ML-r²SCAN+rVV10 predicts that Fm-3m LaSe(100) on R-3m Bi2Se3(0001) (remark: this method failed a lab check) has a work of separation of 1.14 J/m².

ML-r²SCAN+rVV10 gives Fm-3m NbN(100) on P4/nmm BiOCl(001) (remark: this method failed a lab check) a work of separation of 0.61 J/m².